Within an ML model of a dielectric-dependent hybrid with spin–orbit coupling, La0.5Y0.5ScO3/PbTiO3 on La0.5Bi0.5ScO3(001) (remark: this method failed a lab check) is found to have a valence band offset (first layer relative to the second layer) of -1.1 eV.

the junction between NaSbO3 and LaScO3, (001) orientation, at the in-plane lattice constant of KTa0.25Nb0.75O3 was studied in an ML model of a dielectric-dependent hybrid with spin–orbit coupling (remark: this method failed a lab check), where its valence band offset (first layer relative to the second layer) equals -0.7 eV.

the junction between K0.5Ag0.5TaO3 and La0.5Y0.5GaO3, (001) orientation, at the in-plane lattice constant of KTaO3 was studied in an ML model of a dielectric-dependent hybrid with spin–orbit coupling (remark: this method failed a lab check), where its valence band offset (first layer relative to the second layer) equals 0.3 eV.

the junction between AgNbO3 and BaHf0.75Ti0.25O3, (001) orientation, at the in-plane lattice constant of CaZr0.5Ge0.5O3 was studied in an ML model of a dielectric-dependent hybrid with spin–orbit coupling (remark: this method failed a lab check), where its valence band offset (first layer relative to the second layer) equals 1.1 eV.

Sr0.5Pb0.5SnO3/BiAl0.75Sc0.25O3 on BiAl0.75Sc0.25O3(001) was studied in an ML model of a dielectric-dependent hybrid with spin–orbit coupling (remark: this method failed a lab check), where its valence band offset (first layer relative to the second layer) equals -0.1 eV.

Within an ML model of a dielectric-dependent hybrid with spin–orbit coupling, the junction between K0.5Ag0.5NbO3 and SrHfO3, (001) orientation, at the in-plane lattice constant of NdScO3 (remark: this method failed a lab check) is found to have a valence band offset (first layer relative to the second layer) of 0.8 eV.

Within an ML model of a dielectric-dependent hybrid with spin–orbit coupling, the junction between AgNbO3 and LaGaO3, (001) orientation, at the in-plane lattice constant of CaZrO3 (remark: this method failed a lab check) is found to have a valence band offset (first layer relative to the second layer) of 0.9 eV.

the junction between BiAlO3 and K0.5Na0.5Ta0.25Nb0.75O3, (001) orientation, at the in-plane lattice constant of SrTiO3 was studied in an ML model of a dielectric-dependent hybrid with spin–orbit coupling (remark: this method failed a lab check), where its valence band offset (first layer relative to the second layer) equals 0.6 eV.

the junction between KNbO3 and AgNbO3, (001) orientation, at the in-plane lattice constant of PbSnO3 was studied in an ML model of a dielectric-dependent hybrid with spin–orbit coupling (remark: this method failed a lab check), where its valence band offset (first layer relative to the second layer) equals -0.5 eV.

Within an ML model of a dielectric-dependent hybrid with spin–orbit coupling, the junction between PbHf0.25Ti0.75O3 and KTa0.75Sb0.25O3, (001) orientation, at the in-plane lattice constant of SrTiO3 (remark: this method failed a lab check) is found to have a valence band offset (first layer relative to the second layer) of 1.5 eV.

the junction between β-Al1.25In0.5Ga0.25O3 and β-AlIn0.25Ga0.75O3, (−201) orientation, at the in-plane lattice constant of β-In0.25Ga1.75O3 was studied in an ML model of a dielectric-dependent hybrid with spin–orbit coupling (remark: this method failed a lab check), where its valence band offset (first layer relative to the second layer) equals 0.1 eV.

Within an ML model of a dielectric-dependent hybrid with spin–orbit coupling, the junction between SrZr0.25Sn0.75O3 and SrTiO3, (001) orientation, at the in-plane lattice constant of LaLuO3 (remark: this method failed a lab check) is found to have a valence band offset (first layer relative to the second layer) of -0.9 eV.

the junction between β-AlIn0.25Ga0.75O3 and β-Sc2O3, (010) orientation, at the in-plane lattice constant of β-Al0.75Ga1.25O3 was studied in an ML model of a dielectric-dependent hybrid with spin–orbit coupling (remark: this method failed a lab check), where its valence band offset (first layer relative to the second layer) equals -0.2 eV.

Within an ML model of a dielectric-dependent hybrid with spin–orbit coupling, the junction between β-Al1.25In0.25Ga0.5O3 and β-AlIn0.5Ga0.5O3, (001) orientation, at the in-plane lattice constant of β-Al0.5In0.25Ga1.25O3 (remark: this method failed a lab check) is found to have a valence band offset (first layer relative to the second layer) of -0.2 eV.

the junction between β-Al1.5Ga0.5O3 and β-In0.25Ga1.75O3, (−201) orientation, at the in-plane lattice constant of β-Al0.5In0.5GaO3 was studied in an ML model of a dielectric-dependent hybrid with spin–orbit coupling (remark: this method failed a lab check), where its valence band offset (first layer relative to the second layer) equals -0.4 eV.

β-Al0.25In0.25Ga1.5O3/β-Al0.75Ga1.25O3 on β-Al0.75In0.25GaO3(−201) was studied in an ML model of a dielectric-dependent hybrid with spin–orbit coupling (remark: this method failed a lab check), where its valence band offset (first layer relative to the second layer) equals 0.2 eV.